Machine-learning estimates, not calculations

| Crystal | Space group | Case | Functional | Remark | Result |
|---|---|---|---|---|---|
| α-quartz SiO2 | - | C at an interstitial site as a nearest neighbour of substitutional Br on the O site | ML-HSE06 | shallow levels aren't counted | transition level above valence band (+3/+2) 1.35 eV |
| SiC | P63mc | +1 state of Cl_C + V_C complex, 4H | ML-predicted r2SCAN | - | migration barrier 4.01 eV |
| monoclinic ZrO2 | - | substitutional In on the Zr site with substitutional Mg on the Zr site as its nearest neighbour | estimated HSE06 | - | binding energy for all-neutral constituents 0.89 eV |
| wurtzite AlN | P63mc | sulfur in place of one nitrogen atom beside lanthanum replacing an aluminum atom | estimated HSE06 | - | binding energy in the neutral charge state 0.23 eV |
| cubic In2O3 | - | first-neighbour pair formed by Si substituting for O and Zn substituting for In | ML-estimated HSE06 | shallow levels aren't counted | thermodynamic charge transition level (+5/+3) from the valence band 1.73 eV |
| rutile GeO2 | P42/mnm | N_O-Sr_Ge pair | estimated HSE06 | shallow levels aren't counted | +3/+1 thermodynamic level (from VBM) 1.08 eV |
| β-Si3N4 | - | In substituting for Si in the first coordination shell of the V_N defect | surrogate HSE06 | - | binding energy (positive if they attract) (In_Si(-1) + v_N(-2) → In_Si–v_N(-3)) 0.16 eV |
| germanium | - | vacancy-assisted Ag on Ge sites (with V_Ge), q = 0 | ML-HSE06 | - | migration barrier 0.99 eV |
| silicon | - | Al on Si's site next to Be on Si's site | estimated HSE06 | - | neutral binding energy 0.32 eV |
| TaC | - | Be on C moving with a neighbouring V_C, rock-salt | estimated r2SCAN | - | hopping barrier for long-range diffusion 3.76 eV |
| wurtzite GaN | P63mc | complex of a barium atom occupying a gallium site and a Ge_Ga substitution | ML-predicted HSE06 | - | binding energy for Ba_Ga(+1) + Ge_Ga(+1) → Ba_Ga–Ge_Ga(+2) -0.07 eV |
| In0.5Ga0.5As, with In and Ga in alternate (001) planes (the real alloy is mostly random) | - | substitutional boron on the gallium sublattice paired with cadmium on the indium site | surrogate HSE06 | - | energy gain upon B_Ga(0) + Cd_In(-1) → B_Ga–Cd_In(-1) 0.02 eV |
| diamond | - | nearest-neighbor pair of a F_i interstitial and As substituting for C | ML-predicted HSE06 | - | charge-neutral pair binding energy 5.98 eV |
| α-Al2O3 | R-3c | complex of the Be_Al substitutional defect and the As_Al substitutional defect at nearest-neighbour separation | estimated HSE06 | shallow levels aren't counted | thermodynamic charge transition level (+2/+1) from the valence band 0.35 eV |
| SiGe | F-43m | migration of interstitial rhenium, ordered zinc-blende, charge 0 | ML-predicted r2SCAN | - | migration barrier 1.24 eV |
| wurtzite ZnO | - | one Cr atom in an interstitial position paired with Si substituting for Zn at nearest-neighbour distance | ML-HSE06 | - | charge-conserving binding energy for Si_Zn(+2) + Cr_i(0) + e⁻ → Si_Zn–Cr_i(+1) 0.19 eV |